Estimated by a model fitted to DFT

Crystal	Space group	Case	Functional	Remark	Result
sapphire (Al2O3)	-	Cr_i defect next to the Al interstitial	ML-predicted HSE06	shallow levels aren't counted	ε(0/-1) measured down from the conduction band edge 0.41 eV
quartz (SiO2)	P3221	substitutional P on the O site as a nearest neighbour of the Si_i defect	ML-predicted HSE06	shallow levels aren't counted	depth of the +2/+1 level below the CBM 5.89 eV
tetragonal SrTiO3	-	complex of Ta at a site normally held by Sr and Zr occupying one Sr site at nearest-neighbour separation	surrogate HSE06	shallow levels aren't counted	energy of the +4/+3 transition below the conduction band bottom 0.41 eV
InGaZnO4	P2/m	Hf on the In sublattice next to Mg on the In sublattice, an ordered alloy	ML-HSE06	shallow levels aren't counted	charge transition level (+1/0) below the conduction band minimum 2.81 eV
C	Fd-3m	complex of an extra O atom between lattice sites and one P atom in place of a host C atom at nearest-neighbour separation	ML-HSE06	shallow levels aren't counted	ε(+1/-1) measured down from the conduction band edge 2.73 eV
hexagonal La2O3	-	one Sn atom in place of a host La atom directly beside Cl on the O sublattice	ML-estimated HSE06	shallow levels aren't counted	charge transition level (-3/-4) below the conduction band minimum 0.14 eV
Si-I	-	P on Si's site next to interstitial Fe	ML-estimated HSE06	shallow levels aren't counted	+2/+1 transition level relative to the CBM (downward) 0.86 eV
beta-Si3N4	P63/m	oxygen at a nitrogen site beside sodium at a silicon site	estimated HSE06	shallow levels aren't counted	depth of the -1/-2 level below the CBM 4 eV
monoclinic HfO2	P21/c	La occupying one Hf site as a nearest neighbour of a single Cr interstitial	ML-HSE06	shallow levels aren't counted	ε(+1/0) measured down from the conduction band edge 2.67 eV
2H-AlN	-	C on Al's site next to S on N's site	surrogate HSE06	shallow levels aren't counted	E_C − ε(+1/0) 2.27 eV
β-Ga2O3	-	Cl_i defect as a nearest neighbour of the Hf_Ga substitutional defect	surrogate HSE06	shallow levels aren't counted	+2/+1 level below the conduction band minimum 1.9 eV
Si2N2O	Cmc21	In atom occupying a Si site paired with a missing Si atom	ML-estimated HSE06	shallow levels aren't counted	transition level below conduction band (-3/-4) 2.2 eV
alpha-quartz GeO2	P3121	C_i-Li_i pair	estimated HSE06	shallow levels aren't counted	transition level below conduction band (0/-1) 1.28 eV
hafnon, HfSiO4	-	complex of Cd substituting for Hf and Mn on the Si site	estimated HSE06	shallow levels aren't counted	charge transition level (-2/-3) below the conduction band minimum 3.41 eV
cubic BN	-	Ni-on-B substitution as a nearest neighbour of one Mg atom in place of a host B atom	surrogate HSE06	shallow levels aren't counted	0/-1 thermodynamic level below the CBM 4.29 eV